Estimated by a model fitted to DFT

estimated HSE06 predicts that the first-neighbour pair formed by Re at a site normally held by Hf and an interstitial Cu atom in monoclinic HfO2 (space group P21/c) has an association energy for Re_Hf(-1) + Cu_i(+1) → Re_Hf–Cu_i(0) of 1.06 eV.